These calculated values have been blurred a little, so none is exact

monoclinic HfO2 [P21/c], Zr replacing a Hf atom next to a H interstitial by approximate HSE06 → +1/-1 ionization level above the VBM 3.69 eV
alpha-Al2O3 [R-3c], complex of Cl in place of one O atom and a N atom occupying an O site by approximate HSE06 (remark: Cl_O–N_O(+4) may not be converged; the host may rearrange around Cl_O–N_O(+4)) → ε(+4/+2) referenced to the valence band edge 0.95 eV
4H-SiC [P63mc], As on the Si sublattice and substitutional O on the C site on neighbouring sites by approximate HSE06 → thermodynamic +2/+1 level above the valence band 1.06 eV
wurtzite GaN [P63mc], Mn_Ga-V_N pair by approximate HSE06 → pair binding energy (Mn_Ga(+1) + v_N(+1) → Mn_Ga–v_N(+2)) -0.02 eV
quartz (SiO2) [P3221], Hf_Si-Zr_Si complex by approximate HSE06 → Fermi-level-dependent binding energy at the conduction band's bottom 0.55 eV
monoclinic Ga2O3, nearest-neighbour pair of the Mg-on-Ga substitution and a vacancy left by a missing Ga atom by approximate HSE06 (remark: Mg_Ga–v_Ga can rearrange into a lower defect; v_Ga can rearrange into a lower defect) → energy lowering upon pairing, Mg_Ga(-1) + v_Ga(-1) → Mg_Ga–v_Ga(-2) -0.91 eV
diamond-cubic Ge [Fd-3m], one Bi atom in place of a host Ge atom and Bi on the Ge sublattice on neighbouring sites by approximate HSE06 → complex binding energy, Bi_Ge(+1) + Bi_Ge(+1) → Bi_Ge–Bi_Ge(+2) -0.18 eV
zinc-blende ZnS, nearest-neighbour pair of a vacancy left by a missing S atom and a vacant Zn site by approximate HSE06 → binding energy (positive if they attract) (v_S(+2) + v_Zn(-2) → v_S–v_Zn(0)) 2.47 eV
hexagonal GeO2, complex of Hf in place of one Ge atom and N on the O site by approximate HSE06 → location of ε(0/-1) above the valence band edge 4.59 eV
m-ZrO2, empty O lattice site immediately neighbouring a single Ge atom replacing Zr by approximate HSE06 → fixed-charge binding energy for Ge_Zr(0) + v_O(+2) → Ge_Zr–v_O(+2) 0.96 eV
crystalline InGaZnO4, with Ga and Zn ordered in rows, one F atom in place of a host O atom as a nearest neighbour of the W-on-In substitution by approximate HSE06 → binding energy (positive if they attract) (F_O(+1) + W_In(+2) → F_O–W_In(+3)) -0.23 eV
anatase (TiO2), vacancy of O next to interstitial H by approximate HSE06 (remark: the atom fills the vacancy) → binding energy of the neutral pair 0.96 eV
2H-AlN, Li substituting for Al and the Ge_Al substitutional defect on neighbouring sites by approximate HSE06 → binding energy (positive if they attract) (between neutral defects) 4.9 eV
InP, Zr atom at an interstitial site carrying total charge +4, zinc-blende by approximate r2SCAN → migration barrier (in all three dimensions) 2.8 eV
BN [P63/mmc], O interstitial with charge -2, hexagonal by approximate r2SCAN → hopping barrier for long-range diffusion (within the (0 0 1) plane) 0.66 eV
Hf0.5Zr0.5O2 in hafnia's polar orthorhombic form, with Hf and Zr in alternate (001) planes, Al_Hf-Ti_Hf pair by approximate HSE06 (remark: Al_Hf–Ti_Hf can rearrange into a lower defect) → location of ε(-2/-3) above the valence band edge 5.47 eV